Estimates, from a fitted model

Columns: ML-estimated band gap [electron volts]; ML-estimated Young's modulus [GPa]; ML-estimated thermal conductivity [W/(cm K)]; ML-estimated polycrystalline bulk modulus [gigapascals]
Ta$_2$TeSe$_2$S$_4$, 0.69 63 0.0244 48.8
KAlSe$_3$ (potassium aluminum selenide), 2.34 23.5 0.0079 17.9
BiOBr$_{0.82}$I$_{0.18}$, 2.12 55 0.0086 42.4
MnH4NO4, 3.65 31.6 0.0154 25.2
Er2S2Se, 2.74 85 0.0339 66
As2SI2O11, 3.42 56 0.0206 38.3
SrPdTeO6 (P312), 2.03 120 0.0488 95
Li$_{0.9}$Ca$_{0.1}$Ti$_2$O$_4$ (lithium calcium titanium oxide), 0.68 172 0.0284 147
PdGeS$_4$, 1.66 43.2 0.152 26.3
LiTbW2O8, 4.28 109 0.0275 117
NaBiSO (P4/nmm), 1.45 62 0.0123 47.9
Tl4SnBr6 (R-3c), 2.59 20.0 0.00274 17.9
Sr$_3$Y$_{0.3}$Er$_{0.7}$RhO$_6$, 2.55 160 0.0151 126
SeCuGaTe$_{0.1}$S$_{0.9}$ (I$\bar{4}$2d), 1.98 84 0.0307 76
Li$_4$CoTeO$_6$, 3.03 137 0.0258 102
La$_{0.96}$Ce$_{0.04}$P$_3$O$_9$ (C222$_1$), 7.86 75 0.0306 67
Na2ZnSnO4, 3.53 103 0.0455 88
SiAg$_2$Se$_{0.49}$S$_{2.51}$, 2.45 41.2 0.00189 51
Nd$_{2.82}$Tb$_{0.18}$Mg$_{0.5}$SiS$_7$, 2.66 83 0.0097 68
Ca$_3$Se$_3$O$_{10}$, 5.01 86 0.0245 64
Sn0.4Ti0.6O2, 3.30 284 0.104 206
Sr2MgO2Cu2Se2, 2.41 106 0.0196 72
Nd0.08Gd0.92ScO3, 5.83 225 0.0252 177
Hg$_7$Te$_4$Br$_5$, 2.38 23.4 0.00352 19.6